A fitted model's guesses for materials that may not exist (not calculations):

When Ag2ScLiTe3 [R-3, rhombohedral] is calculated with ML-r2SCAN and r2SCAN+rVV10, the static relative permittivity is 20.

When Zn2Ge3O8 [C2/c, monoclinic] is calculated with ML-r2SCAN meta-GGA (remark: without LO-TO splitting), the ω_max(Γ) is 762 cm-1.

We ran ML-r2SCAN meta-GGA on La3CoAl3 [C2/m] and found that its B0 is 48 GPa.

When Ba2ScSbO6 [Pccn] is calculated with ML-HSE06 hybrid DFT, the high-frequency relative permittivity is 4.0.

We ran ML-r2SCAN+rVV10 on (HfO2)0.571(Al2O3)0.197(La2O3)0.163(SiO2)0.068 glass (remark: a learned potential made the glass) and found that its formation energy E_f is -3.6 eV/atom.

We ran ML-r2SCAN+rVV10 with HSE06 band edges on NaScO2(0001) [R-3m] with a LaInO3(001) [Pnma] overlayer and found that its VBO (LaInO3 relative to NaScO2) is -1.1 eV.

We ran ML-HSE06 hybrid DFT on Cu2NaAsSe4 [I-4, tetragonal] and found that its predicted band-gap energy is 0.8 eV.

When Li2Pt2Ti2O9 [R3] is calculated with ML-r2SCAN meta-GGA, the electron band mass is 1.7 m_0.

We ran ML-r2SCAN meta-GGA on W2Si3As3S4 [P312, trigonal] and found that its valence-band hole effective mass is 0.8 m_0.

We ran ML-r2SCAN+rVV10 on the interface between CuPd(110) and CaWO4(001) (scheelite structure) (remark: this method failed a lab check) and found that its work of separation is 0.7 J/m².

When an amorphous SiO2/HfO2 gate stack with 50% B–50% Hg oxide dipole layer is calculated with ML-r2SCAN meta-GGA (remark: a learned potential made the glass; this method failed a lab check; the HfO2 is largely crystalline), the Vt shift is -0.68 V.

When Li on Zn's site in Cu2ZnSiS4 [Pc] is calculated with ML-HSE06 hybrid DFT (remark: further charges may be stable), the (0/-) thermodynamic transition level above the valence band edge is 0.1 eV.